These calculated values have been blurred a little, so none is exact.

The approximate r²SCAN result for the transition level above valence band (-1/-2) of the Ti_Mg–B_Mg pair in magnesium oxide (remark: B_Mg–Ti_Mg(-2) has rearranged away from the named sites; the host may rearrange around B_Mg–Ti_Mg(-2); some electrons of B_Mg–Ti_Mg(-2) may be the host's own; B_Mg–Ti_Mg can rearrange into a lower defect) is 4.70 eV.
In this work, the binding energy (positive if they attract) (N_O(+1) + v_O(+2) → N_O–v_O(+3)) for N on O's site next to a vacancy of O in α-Al2O3 (R-3c) at the approximate HSE level is 0.4 eV.
The approximate HSE06 with spin–orbit coupling segregation energy from the bulk for B for Si in plane 1 (site 1, with 1 Ti and 4 Si as neighbours) at a contact of amorphous Ti0.50Si0.50 on Si, sample 4 is about -0.88 eV.
The migration barrier (in all three dimensions) that approximate HSE assigns to zinc hopping between interstitial positions in aluminum arsenide (+2 charge state) is 0.60 eV.
Result for Pnma SnSe(100) on R-3m LaCuO2(11-20), approximate r2SCAN+rVV10 with HSE06 band edges level, conduction offset (film less substrate): about -1.74 eV.
As for the O_N–In_Ga pair in gallium nitride, the lowest energy found relative to the nearest pair (charge +1, 3.23 Å apart) with approximate r²SCAN comes out at 0.06 eV.
Entry for the titanium disulfide/1L-PbI₂ contact: approximate r2SCAN+rVV10 unrelaxed work of separation = about 0.12 J/m².
If you need the work of separation for P3121 Se(10-10) on I-42d MgGeP2(110), approximate r2SCAN+rVV10 gives 0.34 J/m².
If you need the electron barrier from the first layer into the second for the interface of barium titanate with barium stannate on Sr₀.₅Pb₀.₅Zr₀.₅Hf₀.₅O₃(001) (remark: this method failed a lab check: barrier for electrons), approximate dielectric-dependent hybrid with spin–orbit coupling gives about -0.84 eV.
For the interface of In₀.₆₈₇₅Ga₀.₃₁₂₅As with Al₀.₆₈₇₅Ga₀.₃₁₂₅As₀.₃₁₂₅Sb₀.₆₈₇₅ on InAs₀.₄₃₇₅P₀.₅₆₂₅(110), we find the approximate HSE06 with spin–orbit coupling electron barrier from the first layer into the second to be about 1.48 eV.
If you need the hole barrier for a PtSn₂ contact to gallium nitride (101̄0) (remark: this method failed its lab check), approximate r2SCAN with HSE06 band edges gives 2.01 eV.
Property: solute-vacancy binding energy (positive if they attract); system: ruthenium-vacancy-assisted migration of ruthenium-site platinum in ruthenium; approximate r²SCAN value: 0.29 eV.
For a system consisting of Y on Hf's site next to interstitial H in HfO2 (Pca21), the approximate HSE binding energy (positive if they attract) (between neutral defects) is about 5.14 eV.
